Predictions of a model fitted to DFT for real and hypothetical materials (not calculations):

[ML-DFT (r2SCAN)] triclinic MnPd6Tl [P-1]: predicted band gap = 0.00 eV
[ML-DFT (r2SCAN)] triclinic Sr4Nb2NiO10 [P-1]: predicted band gap = 2.46 eV
[ML-vdW-DF-cx] trigonal Na5Sr2LaN2 [P-3m1]: predicted band gap = 0.00 eV
[ML-DFT (r2SCAN)] TiTa2P [Cmcm]: predicted band gap = 0.00 eV
[ML-r2SCAN+rVV10] tetragonal W5Pd4Se [P4/mmm]: predicted band gap = 0.00 eV
[ML-DFT (r2SCAN)] rhombohedral CuV3(PO4)6 [R3]: predicted band gap = 1.13 eV
[ML-DFT (r2SCAN)] trigonal YbMg2FeMo3H14 [P-3m1]: predicted band gap = 0.00 eV
[ML-r2SCAN+D4] Sn2OSe3 [P2]: predicted band gap = 0.75 eV
[ML-DFT (r2SCAN)] rhombohedral Sc8C3OSe4 [R-3m]: predicted band gap = 0.00 eV
[ML-DFT (r2SCAN)] orthorhombic Ba2HgF6 [Immm]: predicted band gap = 3.66 eV
[ML-DFT (r2SCAN)] orthorhombic LaYIr2Al [Imm2]: predicted band gap = 0.00 eV
[ML-TASK] rhombohedral Ca4N2BrF [R-3m]: predicted band gap = 3.56 eV
[ML-DFT (r2SCAN)] Ca3Ga4Si6 [P-3m1]: predicted band gap = 0.00 eV
[ML-DFT (r2SCAN)] Cr6Ni2Te12Rh3 [C2]: predicted band gap = 0.00 eV
[ML-DFT (r2SCAN)] tetragonal Ba2InPN4 [I-4c2]: predicted band gap = 1.71 eV
[ML-DFT (r2SCAN)] orthorhombic NaNi6Cu6 [Immm]: predicted band gap = 0.00 eV
[ML-DFT (r2SCAN)] tetragonal SrScHfGa2 [I-4m2]: predicted band gap = 0.00 eV
[ML-DFT (r2SCAN)] tetragonal Zr5Ni2Se [I4/mcm]: predicted band gap = 0.00 eV
[ML-DFT (r2SCAN)] triclinic Rb3Hf2Cu2AuS9 [P-1]: predicted band gap = 0.26 eV
[ML-r2SCAN+rVV10] PbSnTe3 [Pnma]: predicted band gap = 0.00 eV
[ML-DFT (r2SCAN)] WNiB4 [P-6m2]: predicted band gap = 0.00 eV
[ML-r2SCAN+rVV10] hexagonal Fe2Zn3Sb4 [P63/mmc]: predicted band gap = 0.00 eV
[ML-r2SCAN+U] triclinic Ca3Ni2Cr3O12 [P-1]: predicted band gap = 0.33 eV
[ML-r2SCAN+U+rVV10] rhombohedral CaNi2(PO4)2 [R-3]: predicted band gap = 4.20 eV
[ML-r2SCAN+rVV10] rhombohedral Ca3N6Se2 [R-3]: predicted band gap = 2.95 eV
[ML-r2SCAN+rVV10] orthorhombic TlCd3AgSe5S3 [Cmm2]: predicted band gap = 0.41 eV
[ML-DFT (r2SCAN)] RbBaLuSeO6 [F-43m]: predicted band gap = 2.12 eV
[ML-r2SCAN+rVV10] orthorhombic GaFeSe2S [Imm2]: predicted band gap = 0.58 eV
[ML-r2SCAN+U] BaMgAgF6 [P-1]: predicted band gap = 1.39 eV
[ML-DFT (r2SCAN)] Ba2Pt4Zn3In [P-4m2]: predicted band gap = 0.00 eV
[ML-r2SCAN+rVV10] PtSe2Cl6 [P-1]: predicted band gap = 1.80 eV
[ML-DFT (r2SCAN)] hexagonal TiCrB [P-62m]: predicted band gap = 0.00 eV